Calculated results with some random noise added

approximate HSE06 run on wurtzite GaN, Zn at a Ga site beside a Sn_Ga substitution finished: pair binding energy for a Fermi level at the valence band's top = 0.34 eV
approximate HSE06 run on monoclinic HfO2, Ba_Hf-Sn_Hf complex (remark: the host may rearrange around Ba_Hf–Sn_Hf(+1); a lower state of Ba_Hf–Sn_Hf(+1) may be missing; the host may rearrange around Ba_Hf(+1); a lower state of Ba_Hf(+1) may be missing) finished: energy gain upon Ba_Hf(+1) + Sn_Hf(0) → Ba_Hf–Sn_Hf(+1) = 0.3 eV